These calculated values have been blurred a little, so none is exact

We ran approximate HSE06 on the V_N-H_i pair in bulk hexagonal BN and found that its binding energy (positive if they attract) (v_N(+1) + H_i(-1) → v_N–H_i(0)) is 3.33 eV.

When a complex of an Al_Zn substitution and a H_i interstitial in wurtzite ZnO is calculated with approximate HSE06, the binding energy (positive if they attract) (between neutral defects) is -0.64 eV.

We ran approximate HSE06 on a complex of F on the O site and Nb substituting for Zr in monoclinic ZrO2 (space group P21/c) and found that its energy lowering upon pairing, F_O(+1) + Nb_Zr(0) → F_O–Nb_Zr(+1) is -0.24 eV.

We ran approximate HSE06 on O occupying one As site adjacent to O substituting for As in zinc-blende AlAs (remark: the host may rearrange around O_As–O_As(0)) and found that its charge-conserving binding energy for O_As(0) + O_As(0) → O_As–O_As(0) is 1.77 eV.

We ran approximate HSE06 on the O_C-Sc_Si pair in 4H-SiC and found that its binding energy (positive if they attract) (O_C(+1) + Sc_Si(-1) → O_C–Sc_Si(0)) is 2.67 eV.

When a vacancy on the silicon site in zinc-blende SiGe (an ordered alloy) is calculated with approximate HSE06, the ε(-1/-2) − E_V is 1.23 eV.

When a V_Te vacancy paired with a H_i interstitial in sphalerite-type CdTe is calculated with approximate HSE06, the pair binding energy at total charge +3 is -0.72 eV.

We ran approximate r2SCAN on F atom at an interstitial site carrying total charge -1 in MgO (space group Fm-3m) (rock-salt) and found that its energy barrier for diffusion (excluding formation) (in all three dimensions) is 0.58 eV.

We ran approximate r2SCAN on interstitial Ca atoms carrying total charge +2 in Si2N2O (orthorhombic) and found that its rate-limiting migration barrier (along [0 0 1]) is 1.49 eV.

We ran approximate HSE06 on one Al atom in place of a host Ge atom with a single As atom replacing Ge as its nearest neighbour in rutile GeO2 (space group P42/mnm) and found that its binding energy evaluated at mid-gap is 0.71 eV.

When the N_O-N_O pair in cuprite Cu2O is calculated with approximate HSE06, the binding energy for all-neutral constituents is -0.12 eV.

We ran approximate HSE06 on one Si atom in place of a host Ga atom paired with the As vacancy at nearest-neighbour distance in CuAu-I ordered InGaAs2 (an ordered alloy) and found that its binding energy of the pair in charge state +2 is -0.14 eV.

We ran approximate HSE06 on the first-neighbour pair formed by Al substituting for Si and the Si_N substitutional defect in β-Si3N4 (space group P63/m) and found that its CBM-referenced depth of ε(+2/0) is 3.8 eV.

When Mn interstitial in the +3 charge state in Y2O3 (bixbyite, unpaired electrons: 4) is calculated with approximate r2SCAN (remark: r2SCAN's barrier changed by -0.33 eV from the smaller supercell to the larger, so it may not be converged in the cell's size), the migration energy (in all three dimensions) is 0.58 eV.

We ran approximate HSE06 on interstitial nitrogen in wurtzite AlN and found that its transition level above valence band (-1/-3) is 4.9 eV.

When W in place of one In atom beside Sn at an In site in crystalline InGaZnO4, with Ga and Zn ordered in rows is calculated with approximate HSE06 (remark: Sn_In–W_In(+4) may not be converged; W_In(+3) may not be converged), the binding energy (positive if they attract) (Sn_In(+1) + W_In(+3) → Sn_In–W_In(+4)) is -1 eV.

When a complex of an iron atom occupying a gallium site and an extra, interstitial lithium atom in β-Ga2O3 is calculated with approximate HSE06, the +2/+1 charge-state transition energy above the VBM is 0.54 eV.

When In-site La with an adjacent In vacancy in the -3 charge state in InP (zinc-blende) is calculated with approximate HSE06 (remark: The r2SCAN search in 216 sites also met a path whose top is at only about 1.9 eV), the long-range migration barrier (in all three dimensions) is 1.94 eV.

When Al on Hf's site next to N on O's site in HfZrO4 (space group Pc) (an ordered alloy) is calculated with approximate HSE06, the binding energy (positive if they attract) (Fermi level at mid-gap) is -0.48 eV.

We ran approximate HSE06 on S_O–V_O pair [0] in wurtzite BeO (remark: At the highest saddle the closed shell isn't the lowest electronic state) and found that its migration enthalpy (within the (0 0 1) plane) is 5.04 eV.

We ran approximate HSE06 on Sb occupying one Sn site next to In substituting for Sn in rutile SnO2 and found that its binding energy for E_F pinned at mid-gap is 0.77 eV.

When Sn substituting for Hf as a nearest neighbour of Ti substituting for Hf in monoclinic HfO2 is calculated with approximate HSE06, the charge-conserving binding energy for Sn_Hf(0) + Ti_Hf(0) → Sn_Hf–Ti_Hf(0) is 0.04 eV.

When interstitial H with a single Al atom replacing Zn as its nearest neighbour in zinc-blende ZnS is calculated with approximate HSE06, the binding energy, neutral complex from neutral partners is 3.19 eV.

When the nearest-neighbour pair of the Ti_Mo substitutional defect and the Mo monovacancy in 2H-MoS2 is calculated with approximate HSE06, the energy of the -1/-2 transition below the conduction band bottom is 0.45 eV.

We ran approximate HSE06 on a complex of Ge on the Al site and a H interstitial in α-Al2O3 and found that its thermodynamic charge transition level (0/-1) from the valence band is 5.96 eV.

We ran approximate HSE06 on a complex of a C atom occupying a Ge site and a H interstitial in alpha-Ge and found that its fixed-charge binding energy for C_Ge(0) + H_i(0) → C_Ge–H_i(0) is 1.05 eV.

When O on C's site next to a vacancy of C in diamond is calculated with approximate HSE06, the stabilization energy of the pair in O_C(-1) + v_C(-1) → O_C–v_C(-2) is 4.24 eV.

We ran approximate HSE06 on Ti in place of one Hf atom next to Y on the Hf site in hafnon, HfSiO4 and found that its neutral-state association energy is -0.31 eV.

We ran approximate HSE06 on the first-neighbour pair formed by the Be_Ga substitutional defect and the Zn_Ga substitutional defect in zinc-blende GaSb and found that its complex binding energy for total charge -2 is -0.2 eV.

When interstitial Mg atoms carrying total charge +2 in garnet Y3Al5O12 is calculated with approximate r2SCAN, the rate-limiting migration barrier (in all three dimensions) is 0.76 eV.

When a complex of a single Si vacancy and substitutional S on the O site at nearest-neighbour separation in quartz (SiO2) (space group P3221) is calculated with approximate HSE06, the E_B (neutral) is 6.84 eV.

We ran approximate HSE06 on a single Ca atom replacing Ga directly beside In occupying one Ga site in wurtzite GaN and found that its ε(0/-1) referenced to the valence band edge is 0.66 eV.